Estimates, from a fitted model

For each compound: ML-estimated fundamental gap [eV]; ML-estimated dielectric constant
Ge1 Mn3 Sb2 Se8: 1.13 24
Fe1 Ge1 Te1: 0.40 24
CaEuMg4Sb4: 0.78 17
Zn$_2$NF$_{0.26}$Br$_{0.74}$: 3.10 9
Sr$_{0.7}$Ba$_{0.3}$CrO$_4$: 2.57 9
Se$_{0.4}$S$_{0.6}$: 2.24 7.2
Ti(WSe4)2: 0.75 14
Cs$_2$AgCr$_{0.01}$V$_{0.99}$S$_4$: 1.71 7.8
Na0.7K0.3Cd4As3: 0.46 21
Tl2Mg2Mo3O12: 3.85 8
LiIn1.98Al0.02CuSe4: 1.47 10
Zn$_{0.17}$Mg$_{2.83}$O$_4$: 5.69 8
NaEuH3: 1.78 11
As1 Sb1 Se5 Zn2: 1.48 22
Ba1 H2 S4 Sn1: 2.96 10
Mn1 O8 Sb3 (P2$_1$/c): 2.14 12
Ag2 P1 S6 Sb3 Se2: 1.69 30
Al2 Pb1 S4 (P1): 2.79 22
InAgGe2O6: 3.01 9
In1 Os1 Te1: 0.38 21
Ag1 P1 S6 Zn3: 2.86 9
Li$_2$ZnSn$_{0.85}$Ge$_{0.15}$S$_4$: 2.83 7.7
Rb$_{0.96}$Cs$_{0.04}$Cl (Fm-3m): 8.29 4.9
Sr$_{1.9}$Ce$_{0.1}$Sn: 0.70 24
Lu1 O9 Rb3 Si3: 6.59 7.2
SbSnBTe4: 0.60 64
Al1 Bi3 Cd1 Se7: 0.94 47
Cu$_{0.98}$Ag$_{0.02}$Cl: 3.29 6.8
Ni1.98H2Co0.02Se2O7: 3.84 7.1
RbLa$_{0.94}$Nd$_{0.06}$O$_2$: 4.85 16
La$_{0.54}$Bi$_{1.46}$S$_3$: 0.98 57
Bi1 Fe2 Lu1 O6: 1.77 41